Properties predicted by machine learning for known or invented materials (not first-principles results)

With ML-HSE06 + SOC, we obtain for Si0.4375Ge0.5625/Si0.46875Ge0.53125 on Si0.5Ge0.5(001) (remark: this method failed a lab check) a valence band discontinuity ΔEv (positive if higher in Si0.4375Ge0.5625) of 0.0 eV. Calculations on the SiGe (Ge content 3.125%)/SiGe (Ge content 6.25%) interface on Si(001) with ML-HSE06 + SOC (remark: this method failed a lab check) yield a valence band discontinuity ΔEv (positive if higher in Si0.96875Ge0.03125) of 0.0 eV. Calculations on the GaAs0.375P0.5Sb0.125/In0.75Ga0.25As0.875P0.125 interface on InP(001) with ML-HSE06 + SOC (remark: this method failed a lab check) yield a valence band discontinuity ΔEv (positive if higher in GaAs0.375P0.5Sb0.125) of 0.2 eV. With ML-HSE06 + SOC, we obtain for In0.0625Al0.5625Ga0.375As/Al0.9375Ga0.0625As on GaAs(001) (remark: this method failed a lab check) a valence band discontinuity ΔEv (positive if higher in In0.0625Al0.5625Ga0.375As) of 0.3 eV. With ML-HSE06 + SOC, we obtain for the InGaP (In content 50%)/Al0.0625Ga0.9375As0.4375P0.5625 interface on GaAs(001) (remark: this method failed a lab check) a valence band discontinuity ΔEv (positive if higher in In0.5Ga0.5P) of -0.3 eV. Calculations on In0.8125Ga0.1875As/In0.9375Al0.0625As0.75P0.25 on InP(001) with ML-HSE06 + SOC (remark: this method failed a lab check) yield a valence band discontinuity ΔEv (positive if higher in In0.8125Ga0.1875As) of 0.1 eV. Calculations on the Al0.4375Ga0.5625As0.375P0.625/InP interface on GaAs(001) with ML-HSE06 + SOC (remark: this method failed a lab check) yield a valence band discontinuity ΔEv (positive if higher in Al0.4375Ga0.5625As0.375P0.625) of -0.1 eV. Calculations on the In0.0625Al0.1875Ga0.75As/Hg0.4375Cd0.5625Se0.6875Te0.3125 interface on ZnSe(110) with ML-HSE06 + SOC (remark: this method failed a lab check) yield a valence band discontinuity ΔEv (positive if higher in In0.0625Al0.1875Ga0.75As) of -0.4 eV. Calculations on the SiGe (Ge content 78.125%)/SiGe (Ge content 28.125%) interface on Si0.5Ge0.5(001) with ML-HSE06 + SOC (remark: this method failed a lab check) yield a valence band discontinuity ΔEv (positive if higher in Si0.21875Ge0.78125) of 0.4 eV. Calculations on the MgSTe (Te content 68.75%)/AlAsSb (Sb content 68.75%) interface on InAs(110) with ML-HSE06 + SOC (remark: this method failed a lab check) yield a valence band discontinuity ΔEv (positive if higher in MgS0.3125Te0.6875) of -1.2 eV. With ML-HSE06 + SOC, we obtain for In0.1875Al0.8125As0.5625Sb0.4375/AlP0.5Sb0.5 on InAs(001) (remark: this method failed a lab check) a valence band discontinuity ΔEv (positive if higher in In0.1875Al0.8125As0.5625Sb0.4375) of 0.0 eV. With ML-HSE06 + SOC, we obtain for the GaAsSb (Sb content 50%)/Hg0.1875Mg0.8125S0.0625Se0.9375 interface on GaSb(001) (remark: this method failed a lab check) a valence band discontinuity ΔEv (positive if higher in GaAs0.5Sb0.5) of 1.7 eV. With ML-HSE06 + SOC, we obtain for In0.0625Al0.375Ga0.5625Sb/Zn0.375Mg0.625Se0.875Te0.125 on InAs(001) (remark: this method failed a lab check) a valence band discontinuity ΔEv (positive if higher in In0.0625Al0.375Ga0.5625Sb) of 1.6 eV. With ML-HSE06 + SOC, we obtain for the In0.5625Ga0.4375As0.8125P0.1875/In0.75Al0.25As0.5P0.5 interface on GaAs(001) (remark: this method failed a lab check) a valence band discontinuity ΔEv (positive if higher in In0.5625Ga0.4375As0.8125P0.1875) of 0.3 eV. Calculations on the In0.875Al0.125As0.3125P0.6875/InAlAs (In content 43.75%) interface on InP(001) with ML-HSE06 + SOC (remark: this method failed a lab check) yield a valence band discontinuity ΔEv (positive if higher in In0.875Al0.125As0.3125P0.6875) of -0.1 eV. Calculations on the In0.5625Al0.25Ga0.1875As/AlAsSb (Sb content 37.5%) interface on Al0.8125Ga0.1875Sb(001) with ML-HSE06 + SOC (remark: this method failed a lab check) yield a valence band discontinuity ΔEv (positive if higher in In0.5625Al0.25Ga0.1875As) of 0.0 eV. With ML-HSE06 + SOC, we obtain for the HgMgSe (Hg content 43.75%)/In0.75Ga0.25As0.5625Sb0.4375 interface on In0.1875Ga0.8125Sb(001) (remark: this method failed a lab check) a valence band discontinuity ΔEv (positive if higher in Hg0.4375Mg0.5625Se) of -1.1 eV. With ML-HSE06 + SOC, we obtain for the GeSn (Sn content 9.375%)/Fe interface on Si0.25Ge0.75(001) (remark: this method failed a lab check) a valence band discontinuity ΔEv (positive if higher in Ge0.90625Sn0.09375) of 1.2 eV. Calculations on the Si0.5Ge0.375Sn0.125/In0.0625Ga0.9375As0.9375P0.0625 interface on GaAs(110) with ML-HSE06 + SOC (remark: this method failed a lab check) yield a valence band discontinuity ΔEv (positive if higher in Si0.5Ge0.375Sn0.125) of 0.4 eV. Calculations on the In0.5625Ga0.4375As0.5P0.5/Al0.125Ga0.875As0.875P0.125 interface on AlP(110) with ML-HSE06 + SOC (remark: this method failed a lab check) yield a valence band discontinuity ΔEv (positive if higher in In0.5625Ga0.4375As0.5P0.5) of 0.1 eV. With ML-HSE06 + SOC, we obtain for the GaSb/InAlAs (In content 81.25%) interface on GaSb(110) (remark: this method failed a lab check) a valence band discontinuity ΔEv (positive if higher in GaSb) of 0.7 eV. With ML-HSE06 + SOC, we obtain for the Cd0.0625Mg0.9375S0.125Te0.875/CdTe interface on CdTe(110) (remark: this method failed a lab check) a valence band discontinuity ΔEv (positive if higher in Cd0.0625Mg0.9375S0.125Te0.875) of -0.6 eV. Calculations on the Ge/Al0.25Ga0.75As0.4375P0.5Sb0.0625 interface on GaP(110) with ML-HSE06 + SOC (remark: this method failed a lab check) yield a valence band discontinuity ΔEv (positive if higher in Ge) of 0.9 eV. Calculations on In0.9375Al0.0625As0.875Sb0.125/In0.9375Ga0.0625As0.8125P0.1875 on In0.625Ga0.375As(001) with ML-HSE06 + SOC (remark: this method failed a lab check) yield a valence band discontinuity ΔEv (positive if higher in In0.9375Al0.0625As0.875Sb0.125) of 0.3 eV. With ML-HSE06 + SOC, we obtain for the InP/AlSb interface on InSb(001) (remark: this method failed a lab check) a valence band discontinuity ΔEv (positive if higher in InP) of -0.2 eV. With ML-HSE06 + SOC, we obtain for In0.3125Al0.625Ga0.0625Sb/AlP on GaP(001) (remark: this method failed a lab check) a valence band discontinuity ΔEv (positive if higher in In0.3125Al0.625Ga0.0625Sb) of 2.1 eV. With ML-HSE06 + SOC, we obtain for the InGaSb (In content 18.75%)/AlGaSb (Al content 93.75%) interface on In0.3125Al0.6875Sb(001) (remark: this method failed a lab check) a valence band discontinuity ΔEv (positive if higher in In0.1875Ga0.8125Sb) of 0.4 eV. Calculations on AlAs0.75Sb0.25/Al0.6875Ga0.3125As on In0.25Al0.75As(001) with ML-HSE06 + SOC (remark: this method failed a lab check) yield a valence band discontinuity ΔEv (positive if higher in AlAs0.75Sb0.25) of 0.1 eV. Calculations on the ZnCdSe (Zn content 31.25%)/In0.5625Al0.3125Ga0.125As interface on GaSb(110) with ML-HSE06 + SOC (remark: this method failed a lab check) yield a valence band discontinuity ΔEv (positive if higher in Zn0.3125Cd0.6875Se) of -0.8 eV. With ML-HSE06 + SOC, we obtain for the MgS0.4375Se0.3125Te0.25/InAlSb (In content 25%) interface on InP(001) (remark: this method failed a lab check) a valence band discontinuity ΔEv (positive if higher in MgS0.4375Se0.3125Te0.25) of -2.0 eV. With ML-HSE06 + SOC, we obtain for the HgCdTe (Hg content 68.75%)/HgMgTe (Hg content 12.5%) interface on CdTe(001) (remark: this method failed a lab check) a valence band discontinuity ΔEv (positive if higher in Hg0.6875Cd0.3125Te) of 0.8 eV. Calculations on the AlAsP (P content 31.25%)/In0.0625Al0.9375As0.5P0.5 interface on GaAs(001) with ML-HSE06 + SOC (remark: this method failed a lab check) yield a valence band discontinuity ΔEv (positive if higher in AlAs0.6875P0.3125) of 0.0 eV.